Estimates from a network trained on simulations for possibly hypothetical materials.

Compound & Symmetry & Case & Method & Remark & Result \\
\hline
MoB2 & I41/amd & - & ML-r²SCAN & without LO-TO splitting & highest-frequency Γ mode without LO–TO splitting 809 cm^-1 \\
Ba2Ca15Se6S20O3 & C2221 & - & ML-r²SCAN & - & elastic shear modulus 28.6 GPa \\
Ac6BeIn2SiS13(1 1 1) slab & Cm & from the bulk band edges & ML-r²SCAN & - & ionisation energy 4.75 eV \\
AgAlS2 & I-42d & Si on Al's site, in the growth that favours it most & ML-r²SCAN with HSE06 band edges & further charges may be stable & formation energy with the Fermi level at midgap 0.51 eV \\
β′-TaRu(101) deposited on tetragonal BaTiO3(110) & - & - & ML-r²SCAN+rVV10 & this method failed a lab check & interfacial work of separation 2.30 J m-2 \\
Sc6AgAu5 & Cmmm & - & ML-r²SCAN & - & ΔE_f -0.76 eV atom⁻¹ \\
monolayer SnO on TiC(100) & - & - & ML-r²SCAN+rVV10 & - & W_ad (unrelaxed) 0.77 J m-2 \\
Zr3GaAgSe5N2O6 & P-1 & - & ML-r²SCAN & without LO-TO splitting & highest-frequency Γ mode without LO–TO splitting 1251 cm^-1 \\
Ca6AlBN6 & I-42d & - & ML-PBE0 & - & estimated band gap E_g 3.09 eV \\
Bi(0001)/quartz-type SiO2(0001) stack & - & - & ML-r²SCAN+rVV10 & this method failed a lab check & interfacial work of separation 0.19 J m-2 \\
Mn2In13 & P-1 & (-121) surface & ML-r²SCAN & - & WF 4.01 eV \\
melt-quenched amorphous Ta–Si–Hf–O (12.2 at.% Ta, 10 at.% Si, 9.1 at.% Hf and 68.7 at.% O) & - & - & ML-r²SCAN & a learned potential made the glass & static dielectric constant 11.3 \\
V2TiN & Immm & N migration by the vacancy mechanism, path: the easiest & ML-r²SCAN on a learned potential's paths & - & migration barrier E_m 2.85 eV \\
monolayer phosphorene on Nb2CS2 & - & - & ML-r²SCAN+rVV10 & - & W_ad (unrelaxed) 0.33 J m-2 \\
tetragonal NbAs(101) contact on L-Mg2NF(001) & - & - & ML-r²SCAN+rVV10 with HSE06 band edges & this method failed a lab check & Φ_Bn 1.43 eV \\
amorphous Zr48Hf29La23 oxynitride with 28% N & - & - & ML-r²SCAN with HSE06's shift & a learned potential made the glass; this method failed a lab check & estimated E_g (Tauc) 3.50 eV \\
SnV2O4 & I4_1/a & - & ML-r²SCAN+U and HSE06 & - & low-frequency dielectric constant 19.7 \\
PtMgCuAu & P-3m1 & - & ML-r²SCAN & - & ħω_p (r²SCAN) 6.43 eV \\
LaGd4Y3O8Te2F4(1 0 2) slab & P4mm & - & ML-r²SCAN & - & ionisation energy 3.76 eV \\
LaHSe & P6_3/mmc & - & ML-r²SCAN & - & bulk modulus B 73 GPa \\
CoPtGe2 & P21/m & Pt migration by the interstitial mechanism, path: the easiest & ML-r²SCAN on a learned potential's paths & - & migration barrier E_m 1.02 eV \\
GeSe2 & P2_1/c & Al_Ge center, under the most favorable growth conditions for the defect & ML-r²SCAN+rVV10 with HSE06 band edges & further charges may be stable & formation energy with the Fermi level at midgap 0.21 eV \\
Fe3MoO2F8 & Imma & - & ML-HSE06 & - & ε_inf 2.98 \\
amorphous Si54Mg46 oxynitride with 22% N & - & - & ML-r²SCAN & a learned potential made the glass & estimated E_gap (incl. tail states) 3.41 eV \\
UPdSn & P-1 & - & ML-r²SCAN & - & ΔE_f -0.53 eV atom⁻¹ \\
Co2CS & P63/mmc & (10-10) surface & ML-r²SCAN & - & WF 5.19 eV \\
Y4PdCu3 & Pmm2 & - & ML-GGA-PBEsol & - & electron-phonon resistivity at 300 K 37.0 μΩ cm \\
melt-quenched amorphous La–Al–Sr–O–N (26 at.% La, 14.2 at.% Al, 8.8 at.% Sr, 14.3 at.% O and 36.6 at.% N) & - & - & ML-r²SCAN & a learned potential made the glass & static dielectric constant 23.0 \\
LaIn2Ga & P4/mmm & - & ML-r²SCAN & - & plasma frequency 6.01 eV \\
Bi7Te2P3O22(0 1 0) slab & Pc & from the bulk band edges & ML-r²SCAN & - & ionisation energy 6.82 eV \\
CaVAsO6 & C2/m & - & ML-r²SCAN & - & low-frequency dielectric constant 15.3 \\
KInTe2 & I4/mcm & neutral V_Te center, Te-rich & ML-r²SCAN+rVV10 & - & ΔE_f 2.25 eV \\